Within ML-DFT (r2SCAN), Al$_{5}$Sn$_{3}$Y (P2, No. 3) is found to have an electron-phonon resistivity at 300 K of 26.6 μΩ cm.

Within ML-PBEsol with spin–orbit coupling, In$_{4}$Ni$_{2}$Pt$_{3}$Y$_{2}$ (Cmcm, No. 63) is found to have an electron-phonon resistivity at 300 K of 31.8 μΩ cm.